formula & space group & method & average linear CTE at 300 K (r2SCAN) [ppm/°C] \\
\hline
Rh$_2$BaAs$_2$ & C2/c & ML-r2SCAN+rVV10, quasi-harmonic to first order & 9.5 \\